Machine-learning estimates, not calculations

We ran surrogate r2SCAN+rVV10 on Cr (110) on ReO$_3$ (110) (rhenium trioxide structure) (remark: this method has passed no lab check, and failed one on pairs that react) and found that its work of separation is 2.4 J/m².
We ran surrogate r2SCAN+rVV10 on tetragonal Hf$_3$Si$_2$ (110)/hexagonal Tb (0001) and found that its work of separation is 3.4 J/m².
When trigonal La$_2$O$_3$ (0001)/rhombohedral NaInSe$_2$ (10$\bar{1}$1) is calculated with surrogate r2SCAN+rVV10, the work of separation is 0.6 J/m².
When P6/mmm LaGa2(0001) on Im-3m Ta(110) is calculated with surrogate r2SCAN+rVV10, the work of separation is 3.7 J/m².
When hexagonal Tm (0001)/cubic SrZrO$_3$ (100) is calculated with surrogate r2SCAN+rVV10 (remark: this method failed a lab check: work of separation), the work of separation is 2.2 J/m².
We ran surrogate r2SCAN+rVV10 on orthorhombic LaCrO3(110) with a tetragonal Bi2MgO6(101) overlayer and found that its work of separation is 2.2 J/m².
When tetragonal MgH$_2$ (101)/trigonal CaCd$_2$P$_2$ (10$\bar{1}$1) is calculated with surrogate r2SCAN+rVV10, the work of separation is 0.6 J/m².
When α-W (100)/cubic Co$_2$MnSi (110) is calculated with surrogate r2SCAN+rVV10, the work of separation is 5 J/m².